ML-HSE06 hybrid DFT predicts that CaCdS2 (space group R-3m) has a predicted band-gap energy of 3.22 eV.
ML-r²SCAN+D3 gives Se-As-S-Ga glass (20 at.% As, 14 at.% S and 13 at.% Ga, balance Se) (remark: a learned potential made the glass) a formation energy per atom of -0.19 eV/atom.
ML-r2SCAN meta-GGA predicts that K4SnSb2F14 (space group P-1) has a bulk modulus B of 24.0 GPa.
ML-r²SCAN with HSE06 band edges predicts that O on S's site in Na2S (space group Fm-3m) (in the growth that favours it most) (remark: further charges may be stable) has a midgap formation energy of 0.80 eV.